1. C26H36NiO4P2 [P-1]: ML-r2SCAN+rVV10 electron effective mass 15.0 electron masses
2. Y2Ag3ScS6 [C2/m]: ML-r²SCAN electron effective mass 1.04 electron masses
3. Li2U2FeF11 [P2/m]: ML-r2SCAN+U electron effective mass 21.2 electron masses
4. La2BiV3O12 [C2/c]: ML-r²SCAN electron effective mass 4.6 electron masses
5. CrVSe3 [P2_1/m]: ML-r²SCAN electron effective mass 2.02 electron masses
6. GdAgSe2 [I41md]: ML-r2SCAN+rVV10 electron effective mass 0.29 electron masses
7. NaSrScMoO6 [Pc]: ML-r²SCAN electron effective mass 1.12 electron masses
8. Rb4As2S5 [Cm]: ML-r2SCAN+rVV10 electron effective mass 1.23 electron masses
9. Zr2Ru3Bi2 [R3m]: ML-r²SCAN electron effective mass 0.93 electron masses
10. CeThS4 [P4/mmm]: ML-r²SCAN electron effective mass 12.4 electron masses
11. Sr2GdSbO6 [I4/m]: ML-r²SCAN electron effective mass 0.47 electron masses
12. NaTl2Sc3F12 [R-3m]: ML-r²SCAN electron effective mass 3.4 electron masses
13. Rb3MnO2 [P41212]: ML-r²SCAN electron effective mass 0.68 electron masses
14. CrCdF4 [I4/mmm]: ML-r²SCAN electron effective mass 0.55 electron masses
15. SrMg3TiN4 [I4_1/a]: ML-r²SCAN electron effective mass 1.23 electron masses
16. N20H14Co [P-1]: ML-r2SCAN+rVV10 electron effective mass 24.0 electron masses
17. Ni19RhO3F39 [Fm-3m]: ML-r2SCAN+U electron effective mass 14.9 electron masses
18. Ba2OTe [P4/nmm]: ML-r²SCAN electron effective mass 0.41 electron masses
19. C17H15BF2N2O2 [P-1]: ML-r2SCAN+rVV10 electron effective mass 6.1 electron masses
20. NaPaS3 [R-3]: ML-r2SCAN+rVV10 electron effective mass 15.4 electron masses
21. Cu2Si2O7 [R3]: ML-r2SCAN+U electron effective mass 6.7 electron masses
22. HgCrBO4 [Pnma]: ML-r2SCAN+U electron effective mass 0.69 electron masses
23. RbVSbS3 [P2_12_12_1]: ML-r²SCAN electron effective mass 3.3 electron masses
24. V6CoBi4O20 [C2/c]: ML-r2SCAN+U electron effective mass 5.8 electron masses